Estimated by a model fitted to DFT

MgAg(100) grown on ZrSe2(0001)
functional: ML-r2SCAN+rVV10
remark: this method failed a lab check: work of separation
work of separation: 1.18 J/m²

LaYO3(100) grown on RuIn3(101)
functional: ML-r2SCAN+rVV10
work of separation: 1.06 J/m²

Ba3P14(010) grown on MgCN2(01-12)
functional: ML-r2SCAN+rVV10
work of separation: 0.37 J/m²

Mg(0001)–LiTaO3(11−20) (lithium niobate type) interface
functional: ML-r2SCAN+rVV10
remark: this method failed a lab check: a work of adhesion's change between two substrates
work of separation: 1.14 J/m²